# Predictions of a model fitted to DFT for known or invented materials (not calculations)

Task: estimate the ML-DFT (r2SCAN) result for the strontium platinum copper phosphide Sr3Pt2Cu2P4 [P-3m1].
Answer: vibrational free energy (298 K) -24 meV/atom

Task: estimate the ML-DFT (r2SCAN) result for intermetallic V2Co3Ni [Cmmm].
Answer: states at Fermi level 0.70 per eV per atom

Q: What does ML-DFT (r2SCAN) give for Fe5Ni5B4Pd60O4 [Cmmm]?
A: The predicted band gap with spin-orbit coupling is 0.00 eV.

Task: estimate the ML-r2SCAN + spin-orbit coupling result for CsBiO(OH)4 [P-1].
Answer: valence spin splitting 0.00 meV